crystal	symmetry	theory	conduction-band spin splitting [meV]
C14H18Br2N2S2	P-1, No. 2	ML-r2SCAN+SOC	0
(Tl3O)2Tl2Sb2O6	Pccn, No. 56	ML-r2SCAN+SOC	0
CsMgVS4	P21/m, No. 11	ML-r2SCAN+SOC	0
K4AgCl5	Immm, No. 71	ML-r2SCAN+SOC	0
CsAg3Cl4	Cmcm	ML-r2SCAN+SOC	0
C10H5ClF2N2OMn	P-1, No. 2	ML-r2SCAN+SOC	0
GeSeS	P-4	ML-r2SCAN+SOC	0
Hf3ZrSb4Cl2O13	Pc, No. 7	ML-r2SCAN+SOC	2
BaCa2P2	P-3m1	ML-r2SCAN+SOC	0
ScAlGa2Te4Se2	P1, No. 1	ML-r2SCAN+SOC	6
CoSbO4	P2/c	ML-r2SCAN+SOC	0
La2AgAlSe5	Cmc21, No. 36	ML-r2SCAN+SOC	0
Ba3V2S8	C2/c, No. 15	ML-r2SCAN+SOC	0
HgBeS2	Fmm2	ML-r2SCAN+SOC	0
ZrTa2SiN6	Pmn21, No. 31	ML-r2SCAN+SOC	1
Ba2GaNbO6	P-1, No. 2	ML-r2SCAN+SOC	0
C38H8F20Rh2N2O8	P-1, No. 2	ML-r2SCAN+SOC	0
Ac3AuS6	P-1, No. 2	ML-r2SCAN+SOC	0
Ba3VBSe7	Pnma, No. 62	ML-r2SCAN+SOC	0
Cs2KBa3P3	P4/nmm, No. 129	ML-r2SCAN+SOC	0
MgZnTe2	P3m1, No. 156	ML-r2SCAN+SOC	0
CaThBe2I9Cl	C2	ML-r2SCAN+SOC	1
Cs2NdReN4	Pmn21	ML-r2SCAN+SOC	1
aramayoite (Ag3BiSb2S6)	-	ML-r2SCAN+SOC	0